formula  symmetry  functional  interband ε2 (5 eV)
Cu5ZnIn4  P4/mmm  ML-r2SCAN meta-GGA  4.83
Li3Cu3Pd2Pt2  I-4m2  ML-r2SCAN meta-GGA  4.82